Estimates, from a fitted model

For each compound: ML-estimated formation enthalpy [eV/atom]; ML-estimated rigidity modulus [GPa]; ML-estimated temperature of fusion [K]; ML-estimated coefficient of linear thermal expansion [10⁻⁶ K⁻¹]
Mn2As3, -0.28, 40.3, 1100, 17.8
WN0.931O0.049, -0.31, 168, 2400, 7.1
GaBr, -0.72, 10.6, 500, 28.2
ZnP2F12, -2.75, 11.1, 360, 23.9
B3.7998CO0.4222, -0.51, 199, 2400, 4.9
NdHSe, -1.61, 53, 1800, 13.2
Cs18O17SiZn6, -1.73, 11.0, 950, 23.6
RbYGe2O6, -2.55, 39.1, 1600, 9.1
Os2Sb, 0.16, 87, 2100, 6.8
BiS0.91Se0.09I, -0.40, 12.3, 810, 22.2
K2LiNdCl6, -2.42, 11.0, 910, 33.1
K2CuBr4 (P4/mmm), -1.39, 6.2, 670, 35.4
Cr2TbV3O12, -2.62, 51, 1700, 5.7
ScNbRh4, -0.61, 90, 1900, 9.2
LiTiSnF7, -3.08, 18.4, 690, 19.2
Zr2V4HgO15, -2.59, 31.1, 1500, 0.7
B4CO4, -2.05, 121, 1400, 4.2
Mg0.99Cr0.01O, -3.11, 131, 3000, 11.6
HoCoTe3, -0.84, 28.0, 1400, 13.4
RbPH6, -0.11, 5.8, 390, 35.3
OsBr4, -0.31, 7.4, 500, 28.6
Hf(YbSn)6, -0.75, 32.0, 1500, 15.4
Cs2Cr4S13, -0.82, 15.6, 1100, 19.0
BaH4SO6, -1.75, 12.9, 710, 25.0